# Predictions of a model fitted to DFT for materials that may not exist

When WSi2 (001) covered by Ga (010) is calculated with ML-r2SCAN+rVV10 (remark: this method failed a lab check), the ideal work of separation (W_sep) is 2.29 J/m2.

We ran ML-r2SCAN+rVV10 on a neutral Ga vacancy (V_Ga) in La3Ga4Cr4 (space group P2/m, monoclinic) (Ga-rich growth conditions) and found that its formation energy is 1.92 eV.

When amorphous Sr66Fe19Al15 oxide is calculated with ML-r2SCAN+rVV10 (remark: a learned potential made the glass), the density ρ is 4.37 g/cm3.

When a-HfO2 with a BaSc metal gate is calculated with ML-r²SCAN (remark: a learned potential made the glass), the W_sep (unrelaxed) is 2.74 J/m2.

When amorphous Si29Se55S16 is calculated with ML-r2SCAN+D3 (remark: a learned potential made the glass), the estimated E_gap (excl. tail states) is 2.43 eV.

We ran an ML model of a dielectric-dependent hybrid + spin-orbit coupling on a LaScO3/LaxY1−xScO3 (x = 0.5) heterostructure, strained to Y0.5Bi0.5ScO3 (001) (remark: this method failed a lab check) and found that its CBO (La0.5Y0.5ScO3 − LaScO3) is 0.08 eV.

When an AlAs/GaP heterostructure, strained to GaP (110) is calculated with ML-HSE06 + spin-orbit coupling (remark: this method failed a lab check), the CBO (GaP − AlAs) is 0.67 eV.

When Al6O3(AsO4)4 (space group C2, monoclinic) is calculated with ML-r²SCAN, the high-frequency dielectric constant is 2.58.

When the (105) Ga5As4 surface (space group I-4m2, tetragonal) is calculated with ML-r²SCAN, the workfunction is 4.67 eV.

We ran ML-r²SCAN on gallium(III) telluride (Ga2Te3) (space group P42/mnm, tetragonal) and found that its effective mass of electrons is 0.36 m₀.

We ran ML-r²SCAN on EuMn2As2 (space group I4/mmm, tetragonal) (remark: without LO-TO splitting) and found that its ω_max(Γ) is 235 cm-1.

When SrO-ended SrTiO3 (001) covered by Ag (001) is calculated with ML-r2SCAN+rVV10 with HSE06 band edges, the n-type SBH is 1.35 eV.

We ran ML-r²SCAN on KZn4ScO6 (space group R-3m, rhombohedral) and found that its effective mass of electrons is 0.35 m₀.

When P63/mmc Co(10-10) on Cm AlGa3N4(010) [wurtzite (11-20)] is calculated with ML-r2SCAN+rVV10 with HSE06 band edges (remark: this method failed a lab check), the n-type SBH is 1.58 eV.

We ran ML-HSE06 + spin-orbit coupling on Si0.40625Ge0.59375/Si0.71875Ge0.28125 on Si0.3125Ge0.6875(001) (remark: this method failed a lab check) and found that its VBO (Si0.40625Ge0.59375 − Si0.71875Ge0.28125) is 0.16 eV.

We ran ML-r2SCAN+rVV10 with HSE06 band edges on the ZrB2 (0001)/SrSnO3 (101) contact, lattice match 3 (remark: this method failed a lab check) and found that its n-type SBH is -0.22 eV.

We ran ML-r²SCAN on NaEuAs2O7 (space group C2, monoclinic) and found that its effective mass of electrons is 17.0 m₀.

When Ta0.75Te0.19Nb0.06O2.4 glass is calculated with ML-r2SCAN with HSE06's shift (remark: a learned potential made the glass; this method failed a lab check), the estimated optical band gap E_g from the Tauc plot is 4.30 eV.

When CeO2 (111) covered by Cd (0001) is calculated with ML-r2SCAN+rVV10 with HSE06 band edges, the n-type SBH is 0.84 eV.

We ran ML-r2SCAN+rVV10 on amorphous Mg62Ni38 oxynitride with 41% N (remark: a learned potential made the glass) and found that its energy of formation ΔE_f is -1.44 eV per atom.

When P4132 Ta3Al2C(100) on R-3m Bi(0001) is calculated with ML-r2SCAN+rVV10 (remark: this method failed a lab check), the separation work is 1.74 J/m2.

We ran ML-r2SCAN+rVV10 on Fm-3m Pt(111) on F-43m AlAs(110) (remark: this method failed a lab check) and found that its separation work is 2.68 J/m2.

We ran ML-r2SCAN+rVV10 on amorphous Si86Hf14 oxynitride with 55% N (remark: a learned potential made the glass) and found that its energy of formation ΔE_f is -1.92 eV per atom.

We ran ML-r2SCAN+rVV10 on Hf2Si (101) deposited on PbSe (100) (remark: this method failed a lab check) and found that its separation work is 1.86 J/m2.